Neural-network predictions for known or invented materials (not simulated directly):

Calculations on amorphous Ge-Te (38 at.% Te, balance Ge) with an ML model of a learned potential yield a ρ of 5.2 g/cm^3.
With an ML model of a learned potential, we obtain for amorphous Ga14Sb21Se48Te17 a ρ of 5.2 g/cm^3.
With an ML model of a learned potential, we obtain for amorphous Al77Ta17Si6 oxide a ρ of 4.0 g/cm^3.
Calculations on amorphous Al50As50 oxide with an ML model of a learned potential yield a ρ of 3.3 g/cm^3.
With an ML model of a learned potential, we obtain for amorphous Si-Sr-Ti-O (cation ratio Si:Sr:Ti = 84:13:3) a ρ of 2.5 g/cm^3.
With an ML model of a learned potential, we obtain for amorphous Te68La27Ti5 oxynitride with 33% N a ρ of 5.1 g/cm^3.
With an ML model of a learned potential, we obtain for amorphous silicon lanthanum aluminum oxide (Si0.43La0.36Al0.21O1.715) a ρ of 4.0 g/cm^3.
With an ML model of a learned potential, we obtain for amorphous Si49Sr36Mg15 oxide a ρ of 3.3 g/cm^3.